Crystal	Method	Remark	Estimated Tauc gap [eV]
amorphous Hf87Zr13 oxynitride with 22% N	ML-r2SCAN with HSE06's shift	a learned potential made the glass; this method failed a lab check	3.79
amorphous Hf78Zn16La6 oxide	ML-r2SCAN with HSE06's shift	a learned potential made the glass; this method failed a lab check	5.32